Q: What does ML-r2SCAN+rVV10 shifted to the HSE06 gap give for C4H3KI2O2S in P2/c?
A: The Δn (long-wavelength limit) is 0.30.

Task: estimate the ML-r2SCAN shifted to the HSE06 gap result for silver lithium lead oxide (AgLiPbO3) in C2/c.
Answer: Δn (long-wavelength limit) 0.113

Q: What does ML-r2SCAN+rVV10 shifted to the HSE06 gap give for Li5Tl5Zn2Cd3S10 in P2/m?
A: The Δn (long-wavelength limit) is 0.056.

Task: estimate the ML-r2SCAN shifted to the HSE06 gap result for sodium lithium cadmium oxide (NaLiCdO2) in C2/m.
Answer: Δn (long-wavelength limit) 0.102